Q: What does ML-r²SCAN+rVV10 give for the TlYTe₄ (0 0 1) surface (P4/nbm, no. 125)?
A: The ionization potential is 3.5 eV.

Q: What does ML-r²SCAN give for Sr2Pd6ZnSi (C2/m)?
A: The estimated bandgap energy is 0.0 eV.

Task: estimate the ML-r²SCAN+rVV10 result for a neutral S vacancy in Nd3MnGaS7 (P63) (S-rich).
Answer: E_form 3.1 eV

Q: What does ML-r²SCAN+rVV10 with HSE06 band edges give for a film of SnS₂(0001) (P-3m1) on InGaN₂(100) (Pmc2₁) [wurtzite (11-20)]?
A: The valence-band offset (SnS₂ minus InGaN₂) is -1.4 eV.

Task: estimate the ML-r²SCAN+rVV10 result for Ca₂PI(10-14) (R-3m)/AlSb(110) (F-43m) (remark: this method failed a lab check).
Answer: work of separation (WoS) 0.6 J/m2

Task: estimate the ML-r²SCAN result for Rb2CN2 (Immm) (at 300 K).
Answer: monoisotopic lattice thermal conductivity 1.6 W m⁻¹ K⁻¹

Task: estimate the ML-r²SCAN result for Sr₃Mn₃Ag₂Ge₂Pd₆ (F-43m, no. 216).
Answer: plasma frequency 3.1 eV

Task: estimate the ML-BEEF-vdW, on RPBE's structures result for the (010) surface of Zn2Rh3As3 (Immm).
Answer: CO adsorption energy (BEEF-vdW) -0.9 eV

Q: What does ML-r²SCAN give for CoRhAl₂ (P4/mmm, no. 123)?
A: The plasma frequency is 4.3 eV.

Task: estimate the ML-r²SCAN+rVV10 result for the ML BiOI/Sn(101) interface.
Answer: W_ad (unrelaxed) 0.3 J/m2

Q: What does ML-HSE06 give for Ti replacing vanadium in zinc metavanadate (C2/m, no. 12) (remark: further charges may be stable)?
A: The transition level ε(0/-) measured from the VBM is 1.1 eV.

Q: What does ML-r²SCAN give for Mn₆V₂FeGe₅ (P-3m1, no. 164)?
A: The E_f is -0.2 eV atom⁻¹.

Q: What does ML-r²SCAN give for LaZr₂Ti₂Ru₄ (Cm, no. 8)?
A: The estimated bandgap energy is 0.0 eV.

Task: estimate the ML-r²SCAN+U result for K₂NaMnO₄ (P2₁/m, no. 11).
Answer: bulk elastic modulus 40 GPa

Q: What does ML-r²SCAN give for Mg4CoSn (Immm)?
A: The bulk elastic modulus is 48 GPa.

Q: What does ML-r²SCAN+rVV10 give for In₀.₁₅Se₀.₅₅S₀.₃ glass (remark: a learned potential made the glass)?
A: The E_form is -0.1 eV atom⁻¹.

Q: What does ML-r²SCAN and r²SCAN+rVV10 give for Cs2SiTe3 (C2/m)?
A: The static dielectric constant is 7.

Q: What does ML-r²SCAN give for Ba₁₁CaTa₂Bi₂O₂₈ (R3, no. 146) (remark: without LO-TO splitting)?
A: The highest phonon wavenumber at q = 0 (without LO–TO splitting) is 835 cm⁻¹.

Task: estimate the ML-r²SCAN+rVV10 result for Ca₄Bi₂O(001) (I4/mmm)/CdSe(10-10) (P6₃mc) (remark: this method failed a lab check).
Answer: work of separation (WoS) 0.7 J/m2

Task: estimate the ML-r²SCAN+rVV10 result for I-42m Cu2CdSiTe4(001) on P-1 HfZrO4(001) [baddeleyite (001)] (remark: this method failed a lab check).
Answer: work of separation (WoS) 0.6 J/m2

Task: estimate the ML-r²SCAN result for the (101) surface of Y5RuSb2 (Pnma).
Answer: surface formation energy 1.0 J/m2

Task: estimate the ML-r²SCAN result for LiSrBiO₃ (P2₁/c, no. 14).
Answer: m_h* 2.4 m0

Task: estimate the ML-r²SCAN+rVV10 result for bischofite (MgCl₂·6H₂O).
Answer: E_f -1.3 eV atom⁻¹

Task: estimate the ML-r²SCAN+rVV10 result for Sr₂Cr₂CuTe₆Au (P1, no. 1).
Answer: E_f -0.8 eV atom⁻¹